Machine-learning estimates, not calculations

P-3m1 ZrTe<sub>2</sub>(0001) on Pmn2<sub>1</sub> Ag<sub>3</sub>PSe<sub>4</sub>(010) by surrogate r²SCAN+rVV10 (remark: this method failed a lab check: work of separation) → ideal work of separation (W<sub>sep</sub>) 0.29 J m-2
Pm-3m LuMg(110) on P6/mmm CoSn(20-21) by surrogate r²SCAN+rVV10 → ideal work of separation (W<sub>sep</sub>) 2.71 J m-2
R-3m LaCuO<sub>2</sub>(01-12) on P4/nmm BiOCl(001) by surrogate r²SCAN+rVV10 → ideal work of separation (W<sub>sep</sub>) 0.49 J m-2
Fm-3m Ni(111) on P4/mmm TlAlF<sub>4</sub>(001) by surrogate r²SCAN+rVV10 (remark: this method failed a lab check: work of separation) → ideal work of separation (W<sub>sep</sub>) 0.61 J m-2
P6<sub>3</sub>/mmc Pt<sub>2</sub>B(0001) on Fm-3m Rh(111) by surrogate r²SCAN+rVV10 → ideal work of separation (W<sub>sep</sub>) 4.24 J m-2
P-6m2 WN(10-10) on Cmc2<sub>1</sub> Mg<sub>2</sub>PN<sub>3</sub>(100) by surrogate r²SCAN+rVV10 (remark: this method failed a lab check: work of separation) → ideal work of separation (W<sub>sep</sub>) 0.8 J m-2
B-terminated W<sub>2</sub>B(001) (CuAl2 structure)/Mo(110) interface by surrogate r²SCAN+rVV10 (remark: this method has passed no lab check, and failed one on pairs that react) → separation work 5.4 J m-2
R3m MoS<sub>2</sub>(0001) on R-3 ZnSnF<sub>6</sub>(01-12) by surrogate r²SCAN+rVV10 → ideal work of separation (W<sub>sep</sub>) 0.21 J m-2